Rough figures, taken from calculations and perturbed at random

Within approximate HSE06, a pair made of a titanium-on-silicon substitution and a magnesium-on-silicon substitution (TiSi–MgSi) in beta-Si3N4 in P63/m, No. 176 is found to have a binding energy (positive if they attract) (Mg_Si(-2) + Ti_Si(0) → Mg_Si–Ti_Si(-2)) of 0.29 eV.
A pair made of an oxygen vacancy defect and an iron-on-titanium substitution (VO–FeTi) in tetragonal SrTiO3 in I4/mcm, No. 140 was studied in approximate HSE06 (remark: sensitive to the host's soft mode; the perfect host can distort, which the reference lacks), where its binding energy (positive if they attract) (Fermi level at mid-gap) equals -0.1 eV.
Within approximate HSE06, a pair made of an oxygen vacancy defect and a titanium-on-hafnium substitution (VO–TiHf) in monoclinic HfO2 in P21/c, No. 14 is found to have a binding energy (positive if they attract) (Ti_Hf(0) + v_O(+1) → Ti_Hf–v_O(+1)) of 0.59 eV.
Within approximate HSE06, a pair made of an arsenic vacancy defect and a boron-on-gallium substitution (VAs–BGa) in zinc-blende GaAs in F-43m, No. 216 (remark: B_Ga–v_As can rearrange into a lower defect; v_As can rearrange into a lower defect) is found to have a binding energy (positive if they attract) (between neutral defects) of -0.45 eV.
Within approximate HSE06, a pair made of an oxygen vacancy defect and a carbon-on-oxygen substitution (VO–CO) in beta-Ga2O3 is found to have a binding energy (positive if they attract) (C_O(0) + v_O(+2) → C_O–v_O(+2)) of 1.2 eV.
A pair made of a tungsten-on-indium substitution and a tin-on-indium substitution (WIn–SnIn) in InGaZnO4 in P2/m, No. 10 (chemically ordered alloy) was studied in approximate HSE06 (remark: Sn_In–W_In(+4) may not be converged; W_In(+3) may not be converged), where its binding energy (positive if they attract) (Sn_In(+1) + W_In(+3) → Sn_In–W_In(+4)) equals -0.71 eV.
A pair made of a sulfur-on-oxygen substitution and a silver-on-zinc substitution (SO–AgZn) in wurtzite ZnO was studied in approximate HSE06, where its binding energy (positive if they attract) (Ag_Zn(-1) + S_O(0) → Ag_Zn–S_O(-1)) equals -0.14 eV.
A pair made of a nitrogen interstitial and a germanium-on-aluminum substitution (N_{i}–Ge_{Al}) in wurtzite AlN in P63mc, No. 186 was studied in approximate HSE06, where its binding energy (positive if they attract) (Ge_Al(-1) + N_i(-1) → Ge_Al–N_i(-2)) equals 1.33 eV.
Within approximate HSE06, a pair made of the hydrogen interstitial and a gallium-on-magnesium substitution (H_{i}–Ga_{Mg}) in MgO in Fm-3m, No. 225 is found to have a binding energy (positive if they attract) (Ga_Mg(-1) + H_i(-1) → Ga_Mg–H_i(-2)) of -0.57 eV.
S on As's site next to a vacancy of Ga in CuAu-I ordered InGaAs2 in P-4m2 (an ordered alloy) was studied in approximate HSE06 (remark: v_Ga can rearrange into a lower defect), where its binding energy (positive if they attract) (S_As(+1) + v_Ga(-2) → S_As–v_Ga(-1)) equals 0.97 eV.
A pair made of a substitutional silicon atom and a substitutional boron atom (SiGe–BGe) in diamond-cubic Ge in Fd-3m, No. 227 was studied in approximate HSE06, where its binding energy (positive if they attract) (B_Ge(-1) + Si_Ge(0) → B_Ge–Si_Ge(-1)) equals -0.03 eV.
A pair made of a strontium-on-zirconium substitution and a niobium-on-zirconium substitution (SrZr–NbZr) in monoclinic ZrO2 in P21/c, No. 14 was studied in approximate HSE06, where its binding energy (positive if they attract) (Nb_Zr(+1) + Sr_Zr(-2) → Nb_Zr–Sr_Zr(-1)) equals 0.27 eV.
Within approximate HSE06, a pair made of a carbon-on-nitrogen substitution and a boron-on-silicon substitution (CN–BSi) in sinoite (Si2N2O) (remark: B_Si–C_N(+2) has rearranged away from the named sites; the host may rearrange around B_Si–C_N(+2); B_Si–C_N can rearrange into a lower defect) is found to have a binding energy (positive if they attract) (B_Si(+1) + C_N(+1) → B_Si–C_N(+2)) of 2.17 eV.
A pair made of a substitutional selenium atom and a substitutional sulfur atom (SeSi–SSi) in diamond cubic Si in Fd-3m, No. 227 was studied in approximate HSE06, where its binding energy (positive if they attract) (S_Si(+1) + Se_Si(+1) → S_Si–Se_Si(+2)) equals 2.07 eV.
A pair made of an oxygen vacancy defect and a magnesium-on-copper substitution (VO–MgCu) in cuprite (Cu2O) was studied in approximate HSE06 (remark: the host may rearrange around Mg_Cu(-1)), where its binding energy (positive if they attract) (Mg_Cu(-1) + v_O(0) → Mg_Cu–v_O(-1)) equals 0.57 eV.
Within approximate HSE06, a pair made of a tellurium vacancy defect and a sodium-on-cadmium substitution (VTe–NaCd) in zinc-blende CdTe in F-43m, No. 216 is found to have a binding energy (positive if they attract) (between neutral defects) of 1.54 eV.
Within approximate HSE06, a pair made of a carbon interstitial and a phosphorus-on-carbon substitution (C_{i}–P_{C}) in 4H-SiC in P63mc, No. 186 is found to have a binding energy (positive if they attract) (P_C(+1) + C_i(+1) → P_C–C_i(+2)) of -0.2 eV.
A pair made of a silicon-on-germanium substitution and a silicon-on-germanium substitution (SiGe–SiGe) in tetragonal GeO2 was studied in approximate HSE06, where its binding energy (positive if they attract) (between neutral defects) equals -0.25 eV.
A pair made of an oxygen vacancy defect and a magnesium-on-aluminum substitution (VO–MgAl) in theta-Al2O3 in C2/m, No. 12 was studied in approximate HSE06, where its binding energy (positive if they attract) (Fermi level at mid-gap) equals 1.48 eV.
Within approximate HSE06, a pair made of a nitrogen-on-selenium substitution and an aluminum-on-zinc substitution (NSe–AlZn) in zinc-blende ZnSe is found to have a binding energy (positive if they attract) (between neutral defects) of 3.4 eV.
Within approximate HSE06, a pair made of an yttrium-on-hafnium substitution and a lanthanum-on-zirconium substitution (YHf–LaZr) in HfZrO4 in Pc, No. 7 (chemically ordered alloy) is found to have a binding energy (positive if they attract) (between neutral defects) of 0.66 eV.
A pair made of a hafnium-on-yttrium substitution and an aluminum-on-yttrium substitution (HfY–AlY) in cubic Y2O3 in Ia-3, No. 206 was studied in approximate HSE06, where its binding energy (positive if they attract) (Al_Y(0) + Hf_Y(+1) → Al_Y–Hf_Y(+1)) equals 0.09 eV.
Within approximate HSE06, a pair made of the fluorine interstitial and an aluminum-on-gallium substitution (F_{i}–Al_{Ga}) in hexagonal GaN (remark: Al_Ga–F_i can rearrange into a lower defect; F_i can rearrange into a lower defect) is found to have a binding energy (positive if they attract) (Al_Ga(0) + F_i(-1) → Al_Ga–F_i(-1)) of 0.65 eV.
A pair made of a phosphorus-on-selenium substitution and a molybdenum-on-tungsten substitution (PSe–MoW) in 2H-WSe2 was studied in approximate HSE06, where its binding energy (positive if they attract) (Mo_W(0) + P_Se(-1) → Mo_W–P_Se(-1)) equals -0.16 eV.